Estimates, from a fitted model

Each compound, then its ML-estimated fundamental band gap [eV]
Cs5Br7 4.20
Cs0.25Rb0.75VBi2Te7 0.26
Li2ZrF2(SeO3)2 4.83
La0.05Sm0.95MnTeO 1.26
CsBr0.04Cl0.96 7.97
BiCoS3 0.67
CaIr0.4Pt0.6O3 0.58
Hf7S3Br2N2I5F 1.07